# Predictions of a model fitted to DFT for possibly hypothetical materials

When a-In0.43Zn0.22Sn0.21Hf0.14O1.565 is calculated with ML-r2SCAN (remark: a learned potential made the glass), the zero-frequency dielectric constant is 16.2.
We ran ML-r2SCAN on amorphous Zr16Sn6Se78 (remark: a learned potential made the glass) and found that its zero-frequency dielectric constant is 14.3.
When a-SiAlOxNy (Si:Al = 87:13, O:N = 48:52) is calculated with ML-r2SCAN (remark: a learned potential made the glass), the zero-frequency dielectric constant is 6.80.
We ran ML-r2SCAN on a-Ge0.27Si0.21Te0.45Se0.07 (remark: a learned potential made the glass) and found that its zero-frequency dielectric constant is 16.8.
We ran ML-r2SCAN on a-Ti0.75Al0.2Zr0.05O1.9 (remark: a learned potential made the glass) and found that its zero-frequency dielectric constant is 25.1.
We ran ML-r2SCAN on a-Si0.67P0.12La0.11B0.1O1.955 (remark: a learned potential made the glass) and found that its zero-frequency dielectric constant is 5.42.
We ran ML-r2SCAN on amorphous Se52Ca26B22 oxide (remark: a learned potential made the glass) and found that its zero-frequency dielectric constant is 8.4.
We ran ML-r2SCAN on a-Zr0.62Al0.28Ge0.1O1.86 (remark: a learned potential made the glass) and found that its zero-frequency dielectric constant is 17.8.
We ran ML-r2SCAN on a-SiMgOxNy (Si:Mg = 90:10, O:N = 83:17) (remark: a learned potential made the glass) and found that its zero-frequency dielectric constant is 5.10.
We ran ML-r2SCAN on a-HfAlOxNy (Hf:Al = 55:45, O:N = 78:22) (remark: a learned potential made the glass) and found that its zero-frequency dielectric constant is 16.2.
We ran ML-r2SCAN on a-Mg0.52Si0.48O1.48 (remark: a learned potential made the glass) and found that its zero-frequency dielectric constant is 7.15.
We ran ML-r2SCAN on amorphous B82Si18 oxide (remark: a learned potential made the glass) and found that its zero-frequency dielectric constant is 3.64.